formula; space group; method; result
Sn2NiAl3; Cm; ML-r²SCAN; lowest free-carrier plasma energy 4.06 eV
ordered Mg0.5Zn0.5In2TeS6; C2/c, monoclinic; ML-r²SCAN; predicted dE_g^dir/d ln V -0.28 eV
P-3m1 CaMg2As2(0001) on Ibam Ba2ZnSb2(110), fit 2; -; ML-r²SCAN+rVV10 with HSE06 band edges; CBO (CaMg2As2 − Ba2ZnSb2) 0.57 eV
Mg2Ir3In; P6_3/mmc, hexagonal; ML-r²SCAN; reflectance at a wavelength of 650 nm 60.2 %